# Output of a DFT surrogate for materials that may not exist

At the ML-r2SCAN level, Ta2O5 (Imma, #74) shows a predicted band gap of 3.09 eV.

According to ML-r2SCAN, amorphous Al78Pb13Si9 oxide (remark: a learned potential made the glass) has a DC dielectric constant of 9.5.